# Surrogate-model predictions for possibly hypothetical materials (not first-principles results)

Q: What does ML-r2SCAN+rVV10 give for orthorhombic CrInSe$_3$ [Cmc2$_1$]?
A: The elastic stiffness constant C$_{44}$ is 10.0 GPa.

Task: estimate the ML-DFT-r2SCAN result for rhombohedral Ca$_3$MnN$_3$ [R$\bar{3}$].
Answer: elastic stiffness constant C$_{44}$ 52.2 GPa

Task: estimate the ML-DFT-r2SCAN result for ZnCuAg7SnAu2 [F-43m].
Answer: elastic stiffness constant C$_{44}$ 31.2 GPa

Q: What does ML-DFT-r2SCAN give for monoclinic B$_4$Gd$_2$O$_{10}$Sr [P2$_1$/c]?
A: The elastic stiffness constant C$_{44}$ is 81.2 GPa.

Q: What does ML-DFT-r2SCAN give for orthorhombic AgCaCuSn$_5$ [Imm2]?
A: The elastic stiffness constant C$_{44}$ is 10.2 GPa.

Task: estimate the ML-DFT-r2SCAN result for monoclinic Sn$_4$Sr$_5$ [C2/m].
Answer: elastic stiffness constant C$_{44}$ 23.5 GPa

Task: estimate the ML-DFT-r2SCAN result for tetragonal Ba$_3$O$_7$Zr$_2$ [I4/mmm].
Answer: elastic stiffness constant C$_{44}$ 57.1 GPa

Q: What does ML-DFT-r2SCAN give for triclinic In$_6$Si$_7$Zr$_4$ [P1]?
A: The elastic stiffness constant C$_{44}$ is 51.1 GPa.